{"formula": "MnFeSn", "sg": "P-3m1", "xc": "ML-r²SCAN", "resistivity ρ at 300 K [uOhm cm]": 44.8}